Machine-learning estimates for real and hypothetical materials (not simulated directly):

[ML-r²SCAN+U] Mn4Mg3I4O18 (space group R3, #146): net magnetization = 0.046 Bohr magnetons per atom
[ML-r2SCAN] LaNiIr2 (space group R-3m): net magnetization = 0.001 Bohr magnetons per atom
[ML-r²SCAN+U] Co3Al3Mn2Mg2O16 (space group Cc, #9): net magnetization = 0.134 Bohr magnetons per atom
[ML-r²SCAN+rVV10] Al2Te5O13 (space group Pm, #6): net magnetization = 0.000 Bohr magnetons per atom
[ML-PBEsol] AuGa2Co3 (space group Cmmm, #65): net magnetization = 0.001 Bohr magnetons per atom
[ML-r²SCAN+rVV10] GaIn3AsSe5 (space group P42mc, #105): net magnetization = 0.000 Bohr magnetons per atom
[ML-r2SCAN] Mn30ScZr2Si6 (space group Cmcm, #63): net magnetization = 0.003 Bohr magnetons per atom
[ML-HSE06] SrMo2S5 (space group P42/mnm): net magnetization = 0.000 Bohr magnetons per atom
[ML-r2SCAN] CdHgMg2Se4 (space group I-42m, #121): net magnetization = 0.000 Bohr magnetons per atom
[ML-r2SCAN] Y2Mn3CdGe5Pt (space group P4/mmm, #123): net magnetization = 0.000 Bohr magnetons per atom
[ML-r²SCAN+rVV10] RhPbCaGeTe4 (space group Pmmm, #47): net magnetization = 0.000 Bohr magnetons per atom
[ML-r²SCAN+rVV10] AlMgGeAs3 (space group P2221, #17): net magnetization = 0.000 Bohr magnetons per atom
[ML-r2SCAN] Ga8Fe2Sm (space group Pbam, #55) (remark: 4f moments left out): net magnetization = 0.000 Bohr magnetons per atom
[ML-r2SCAN] Tc4Al6Sm6Sr9O35 (space group Immm, #71) (remark: 4f moments left out): net magnetization = 0.000 Bohr magnetons per atom
[ML-r2SCAN] Zn3SiSnGeO9 (space group P63mc): net magnetization = 0.000 Bohr magnetons per atom
[ML-HSE06+D3] Bi4AgNiMg2Sm2 (space group Pmm2, #25) (remark: 4f moments left out): net magnetization = 0.000 Bohr magnetons per atom
[ML-r²SCAN+rVV10] CsAg2VO4 (space group I4/mcm): net magnetization = 0.000 Bohr magnetons per atom
[ML-r2SCAN] GeHfO4 (space group Cmmm, #65): net magnetization = 0.000 Bohr magnetons per atom
[ML-r2SCAN] CoTi7 (space group P4/mmm, #123): net magnetization = 0.002 Bohr magnetons per atom
[ML-HSE06] SnFeLiO4 (space group Imma, #74): net magnetization = 0.000 Bohr magnetons per atom
[ML-r2SCAN] Pd3Sr2As3 (space group Immm, #71): net magnetization = 0.000 Bohr magnetons per atom
[ML-r2SCAN] Co3NbHf2 (space group P63/mmc, #194): net magnetization = 0.000 Bohr magnetons per atom
[ML-r2SCAN] VNb2TaTe8 (space group R3m, #160): net magnetization = 0.104 Bohr magnetons per atom
[ML-PBEsol] La9In2N8 (space group P-3m1, #164): net magnetization = 0.000 Bohr magnetons per atom
[ML-HSEsol] ZnGeSb2 (space group I-42d, #122): net magnetization = 0.000 Bohr magnetons per atom
[ML-r2SCAN] InIrTi6 (space group Pm-3, #200): net magnetization = 0.181 Bohr magnetons per atom
[ML-HSE06] GaIn8LuAs10 (space group F-43m, #216): net magnetization = 0.000 Bohr magnetons per atom
[ML-r2SCAN] ZnThV2 (space group Pmmn): net magnetization = 0.000 Bohr magnetons per atom
[ML-r²SCAN+rVV10] Cd2YLiTe4 (space group P-3m1, #164): net magnetization = 0.000 Bohr magnetons per atom
[ML-r²SCAN+rVV10] Hf3Si14Tc21BiN7 (space group I4/m, #87): net magnetization = 0.000 Bohr magnetons per atom
[ML-r²SCAN+U] Fe3MoCa4Si10O30 (space group P1, #1): net magnetization = 0.081 Bohr magnetons per atom
[ML-r2SCAN] KCr2S4 (space group Pmmn): net magnetization = 0.739 Bohr magnetons per atom